Estimates only: a machine-learned model predicted what each named method would give, and no value below is a calculation or measurement. Some random noise has been added.

Applied to a monovacancy with three C substituted in its first shell in silicon after capturing W at an interstitial site, ML-HSE06 gives the sequential binding energy (energy with which the preformed neutral cluster holds one further neutral interstitial) as 3.7 eV.
Note that the ML-HSE06 defect-pair binding energy for the Au interstitial as a nearest neighbour of H at a site normally held by S in MoS2 (P63/mmc) (remark: all defects neutral) is about 1.4 eV.
For a system consisting of a layer of Nb(110) on a substrate of Si-ended X1 oxyorthosilicate-type La2SiO5(010) with 6.5 atoms/nm² of C sandwiched between them (remark: this method failed a lab check: a work of adhesion's change between two substrates), the ML-r2SCAN+rVV10 relaxed work of separation (impurity left on the energetically preferred surface) is 1.6 J/m2.
We report the ML-r2SCAN interface segregation energy for C at an interstitial site at the Mo/SiGe(001) interface (remark: an idealized interface) as -2.15 eV.
The ML-r2SCAN result for the segregation energy (best interface site versus semiconductor bulk, negative values favour pile-up) of the vanadium interstitial sitting between the Ga film and the Si(111) surface (remark: an idealized interface) is about -2.0 eV.
